A fitted model's guesses for possibly hypothetical materials (not calculations)

[ML-r²SCAN] Sr2IrPtAl4 [Amm2]: bulk modulus = 63 GPa